Machine-learning estimates, not calculations

1. α-quartz SiO2, Re_Si-Cu_i complex: ML-estimated HSE06 binding energy of the pair in charge state +3 -1.28 eV
2. α-quartz GeO2, extra Fe atom between lattice sites as a nearest neighbour of the K-on-Ge substitution: estimated HSE06 reaction energy gain for K_Ge(-2) + Fe_i(+1) → K_Ge–Fe_i(-1) 3.14 eV